{"formula": "orthorhombic Mg₃PtIn", "sg": "Pmmn, #59", "xc": "ML-DFT (r2SCAN)", "interband ε2 (0.5 eV)": 66}
{"formula": "tetragonal YZrNbAl₇Ni₄", "sg": "I4mm, #107", "xc": "ML-DFT (r2SCAN)", "interband ε2 (0.5 eV)": 62}
{"formula": "rhombohedral Cr₂PtC", "sg": "R3̄m, #166", "xc": "ML-DFT (r2SCAN)", "interband ε2 (0.5 eV)": 68}
{"formula": "trigonal AlZn₂Ag₄Ge₂Pd₄", "sg": "P3m1, #156", "xc": "ML-DFT (r2SCAN)", "interband ε2 (0.5 eV)": 81}